Estimated by a model fitted to DFT

| compound | functional | remark | work of separation [J/m²] |
|---|---|---|---|
| LaRh(111) [Cmcm] covered by RuAl(100) [Pm-3m] | ML-predicted r2SCAN+rVV10 | - | 3.84 |
| RuAl(110)–Ta$_{2}$C(01−12) interface | ML-predicted r2SCAN+rVV10 | this method has passed no lab check, and failed one on pairs that react | 3.96 |
| AgMg(110)–CoSi(001) interface | ML-predicted r2SCAN+rVV10 | this method has passed no lab check, and failed one on pairs that react | 2.41 |
| Mg$_{2}$Si(110) [Fm-3m] covered by Na$_{4}$OI$_{2}$(001) [I4/mmm] | ML-predicted r2SCAN+rVV10 | - | 0.19 |
| CaCl$_{2}$(110) [Pnnm] covered by Co(111) [Fm-3m] | ML-predicted r2SCAN+rVV10 | this method failed a lab check: work of separation | 0.56 |
| TiTc(111) [Pm-3m] covered by Gd$_{2}$BiO$_{2}$(103) [I4/mmm] | ML-predicted r2SCAN+rVV10 | - | 2.56 |
| CaMoO$_{4}$(001) [I4$_{1}$/a] covered by BiOF(001) [P4/nmm] | ML-predicted r2SCAN+rVV10 | - | 0.74 |
| CdSe(110) [F-43m] covered by IrGe(011) [Pnma] | ML-predicted r2SCAN+rVV10 | this method failed a lab check: work of separation | 1.06 |
| Ce(111)–corundum-structured In$_{2}$O$_{3}$(0001) interface | ML-predicted r2SCAN+rVV10 | this method failed a lab check: a work of adhesion's change between two substrates | 2.99 |
| Pnma Cr3C2(001) on P-3m1 La2O2Se(0001) | ML-predicted r2SCAN+rVV10 | this method failed a lab check: work of separation | 1.69 |
| IrO$_{2}$(110) [P4$_{2}$/mnm] covered by Ni$_{3}$Sn$_{4}$(100) [C2/m] | ML-predicted r2SCAN+rVV10 | - | 2.44 |
| ZnTe(111)B [F-43m] covered by Y$_{5}$Si$_{3}$(0001) [P6$_{3}$/mcm] | ML-predicted r2SCAN+rVV10 | this method failed a lab check: work of separation | 1.67 |
| Pm-3m MgPd(111) on R-3m Sb(0001) | ML-predicted r2SCAN+rVV10 | - | 1.85 |
| Ta$_{2}$Se(001) [P4/nmm] covered by HoTe(100) [Fm-3m] | ML-predicted r2SCAN+rVV10 | - | 0.62 |
| AcCl$_{3}$(10-10) [P6$_{3}$/m] covered by CuPN$_{2}$(100) [I-42d] | ML-predicted r2SCAN+rVV10 | - | 0.64 |
| Fm-3m LiI(111) on I222 Ag2BaSnS4(100) | ML-predicted r2SCAN+rVV10 | - | 0.53 |
| Cr(110)–TiAl-ended Ti$_{3}$AlC(111) interface | ML-predicted r2SCAN+rVV10 | this method has passed no lab check, and failed one on pairs that react | 4.42 |
| Ga$_{2}$O$_{3}$(01-12) [R-3c] covered by Pd$_{7}$Se$_{4}$(010) [P2$_{1}$2$_{1}$2] | ML-predicted r2SCAN+rVV10 | this method failed a lab check: work of separation | 1.03 |
| ScGe(010) [Cmcm] covered by LaZn$_{5}$(0001) [P6/mmm] | ML-predicted r2SCAN+rVV10 | - | 2.01 |
| CaZrO$_{3}$(100) [Pnma] covered by Bi$_{2}$GeO$_{5}$(100) [Cmc2$_{1}$] | ML-predicted r2SCAN+rVV10 | - | 2.03 |
| Cs$_{2}$Se$_{3}$(010) [Cmc2$_{1}$] covered by AlInP$_{2}$(001) [P-4m2] [zincblende (100)] | ML-predicted r2SCAN+rVV10 | - | 0.58 |
| SrCuAs(10-10) [P6$_{3}$/mmc] covered by PtGe$_{2}$(110) [Pnnm] | ML-predicted r2SCAN+rVV10 | this method failed a lab check: work of separation | 1.27 |
| Rb$_{2}$Se(110) [Fm-3m] covered by Fe$_{3}$Si(110) [Fm-3m] | ML-predicted r2SCAN+rVV10 | this method failed a lab check: work of separation | 0.94 |
| Si$_{2}$CN$_{4}$(100) [Aea2] covered by Sr$_{3}$SnO(100) [Pm-3m] | ML-predicted r2SCAN+rVV10 | this method failed a lab check: work of separation | 1.84 |